# Properties predicted by machine learning (not simulated directly)

[ML-r²SCAN] La2ZnPt3Ge4 in P-4m2, #115: hydrostatic bulk modulus = 124 GPa
[ML-r²SCAN] Cu2MnWTe5 in P3: least unscreened plasma energy over polarisations = 1.02 eV